Formula	Symmetry	Method	Refractive index
Al₂BaSe₄	Cccm, orthorhombic	ML-DFT-r2SCAN	2.18
LiAsO₃	R3̄, rhombohedral	ML-DFT-HSE06	1.79
RbYSeO₃Br₂	P1̄, triclinic	ML-DFT-r2SCAN	1.69
LiBaBeO₄B	P31c, trigonal	ML-DFT-HSE06	1.71
PbAgLa₃Se₇	P6₃, hexagonal	ML-DFT-HSE06	2.94
Y3MnCd3ReO12	P63mc	ML-r2SCANh, of the electrons alone, at long wavelengths	2.11
Al₂Mg₃Ca₃B₂O₁₂	P1, triclinic	ML-r2SCANh, of the electrons alone, at long wavelengths	1.69
Al4Si8Pb7O36	I41md	ML-DFT-HSE06	1.97
CrLa₃O₆	R3̄, rhombohedral	ML-DFT-HSE06	2.01
YAgSiS₄	Imma, orthorhombic	ML-DFT-HSE06	2.40
Sr₄Be₂GeSn₃O₁₄	Cm, monoclinic	ML-r2SCAN, of the electrons alone, at long wavelengths	1.90
NiHgO₂	R3̄m, rhombohedral	ML-DFT-HSE06	2.43
V₂Ni₂SrO₈	I4₁cd, tetragonal	ML-HSE06, of the electrons alone, at long wavelengths	2.03
Al3Ga2Ag5Se5S5	P21	ML-DFT-r2SCAN	2.46
RbK2BO3	Pmmn	ML-DFT-r2SCAN	1.578
alphaII-VO₅P	-	ML-r2SCAN and r2SCAN+rVV10	2.07
Al₇RbO₂N₆	C222, orthorhombic	ML-DFT-HSE06	1.89
Ba2PbO4	Pbam	ML-r2SCAN, of the electrons alone, at long wavelengths	2.14
Hg₂CdTi₃O₉	P1, triclinic	ML-DFT-HSE06	2.35
Al₂InSb₃	P3m1, trigonal	ML-r2SCAN and r2SCAN+rVV10	3.36
HgCd₃ZnMg₃S₈	P1, triclinic	ML-HSE06+D3, of the electrons alone, at long wavelengths	2.19
AgNa₃TeSeO₄	P1̄, triclinic	ML-DFT-r2SCAN	1.93
TiMgF₆	R3̄, rhombohedral	ML-DFT-HSE06	1.462
SnBa₂O₄	I4/mmm, tetragonal	ML-DFT-r2SCAN	1.99
NbSe(PSe4)	P4/nmm	ML-HSE06, of the electrons alone, at long wavelengths	2.74
Mn₃K₂Se₄	Ibam, orthorhombic	ML-DFT-HSE06	2.15
WAl₂Se₆	Pbcn, orthorhombic	ML-HSE06, on the structure from r2SCAN+U, of the electrons alone, at long wavelengths	2.78
Sr₃BaP₈O₂₄	Aem2, orthorhombic	ML-DFT-HSE06	1.564
Sn₂Cd₃O₇	I4/mmm, tetragonal	ML-DFT-r2SCAN	2.17
Ba3MnUSe6	R-3c	ML-r2SCAN+rVV10 and PBEsol+U	2.77
Bi₂Sn₂As₂O₉	P4₃2₁2, tetragonal	ML-r2SCAN, of the electrons alone, at long wavelengths	2.22
Na₂K₄SbAs	P6̄m2, hexagonal	ML-r2SCAN and r2SCAN+rVV10	2.51